Surrogate-model predictions for known or invented materials.

We ran ML-r²SCAN on Al2Ni2La (Fddd) and found that its max. plasma freq. is 3.63 eV.
We ran ML-r²SCAN on La2Al11Ni3Pd15Pt3 (Pmmm) and found that its max. plasma freq. is 3.89 eV.
When TaRu5Ga4 (P4/mmm) is calculated with ML-r²SCAN, the max. plasma freq. is 5.79 eV.
We ran ML-r²SCAN on Au6MgTi5 (Immm) and found that its max. plasma freq. is 4.26 eV.
We ran ML-r²SCAN on RhCoNiO4 (Imma) and found that its max. plasma freq. is 1.66 eV.
We ran ML-r²SCAN on Au4Ag3Ni2 (C2/m) and found that its max. plasma freq. is 5.61 eV.
We ran ML-r²SCAN on Au3GeSb (P2_1/m) and found that its max. plasma freq. is 5.26 eV.
We ran ML-r²SCAN on Ni3In (I4/mmm) and found that its max. plasma freq. is 4.42 eV.
We ran ML-r²SCAN on Nb8Ge11 (Imm2) and found that its max. plasma freq. is 2.43 eV.
We ran ML-r²SCAN on BeAgAl (Fdd2) and found that its max. plasma freq. is 5.59 eV.
We ran ML-r²SCAN on Sc8Te2PSe2SO2 (Cmmm) and found that its max. plasma freq. is 3.09 eV.
We ran ML-r²SCAN on Au4MgBa2Ge3 (P-4m2) and found that its max. plasma freq. is 4.34 eV.
We ran ML-r²SCAN on Au6Cu6Cd6Sm8Ca (Fmm2) and found that its max. plasma freq. is 3.97 eV.
We ran ML-r²SCAN on Ta4BIn5 (C2/m) and found that its max. plasma freq. is 3.85 eV.
When Ga4Cu4Ba (I4/m) is calculated with ML-r²SCAN, the max. plasma freq. is 3.35 eV.
When PtZrS2 (P2_1) is calculated with ML-r²SCAN, the max. plasma freq. is 0.66 eV.